Task: estimate the ML-r2SCAN result for the (101) surface of MgZr2Nb (space group C2/m).
Answer: E$_{vac}$ − E$_{F}$ 3.78 eV

Q: What does ML-r2SCAN give for a dilute Ni solute in Ir (space group Fm-3m)?
A: The enthalpy of dissolution of the solute from its elemental form is 0.22 eV.

Task: estimate the ML-r2SCAN with hybrid band edges result for the Hf$_{0.9}$Al$_{0.1}$O$_{1.95}$/1L-WS$_{2}$ interface (remark: a learned potential made the glass; this method failed a lab check).
Answer: CBO (Hf$_{0.9}$Al$_{0.1}$O$_{1.95}$ relative to WS$_{2}$) 1.93 eV

Task: estimate the ML-r2SCAN+rVV10 with HSE06 band edges result for a hexagonal GaS(0001)/cubic LaN(100) junction.
Answer: barrier height for holes going from GaS to LaN -1.62 eV

Q: What does ML-r2SCAN+rVV10 give for I4/mcm Ta2B(101) on P63/mmc NiAs(10-10) (remark: this method failed a lab check)?
A: The ideal work of separation (W$_{sep}$) is 3.39 J/m2.

Task: estimate the ML-r2SCAN result for the (110) Nb$_{2}$Zn$_{3}$Ni$_{3}$Pt$_{4}$Rh$_{4}$ surface (space group P4/mmm, #123).
Answer: E$_{vac}$ − E$_{F}$ 4.61 eV

Task: estimate the ML model of a dielectric-dependent hybrid+SOC result for the KTaO$_{3}$/Ba$_{0.5}$Ca$_{0.5}$Sn$_{0.75}$Ti$_{0.25}$O$_{3}$ interface grown on Ca$_{0.5}$Pb$_{0.5}$SnO$_{3}$(001) (remark: this method failed a lab check).
Answer: barrier height for holes going from KTaO$_{3}$ to Ba$_{0.5}$Ca$_{0.5}$Sn$_{0.75}$Ti$_{0.25}$O$_{3}$ 0.31 eV

Q: What does ML-r2SCAN+rVV10 give for the (11-20) Te$_{3}$HfBi$_{5}$ surface (space group P6$_{3}$/mcm, #193)?
A: The surface energy per unit area is 0.35 J/m2.

Task: estimate the ML-r2SCAN result for the (121) CaAu$_{3}$Al$_{3}$ surface (space group Pmmn, #59).
Answer: surface energy per unit area 1.03 J/m2

Q: What does ML-r2SCAN+rVV10 give for B–Na–Si–O glass (24.4 at.% B, 9.2 at.% Na, 8.4 at.% Si and 58 at.% O) (remark: a learned potential made the glass)?
A: The elastic modulus is 37.4 GPa.

Q: What does ML-r2SCAN give for K$_{2}$Ag$_{2}$NpSe$_{4}$ (space group C2/m, #12) (remark: without LO-TO splitting)?
A: The ω$_{max}$(Γ) is 201 cm-1.

Task: estimate the ML-HSE06 result for KSmCu2O4 (space group P4/mmm) (remark: 4f levels left out).
Answer: predicted VBM–CBM gap 2.35 eV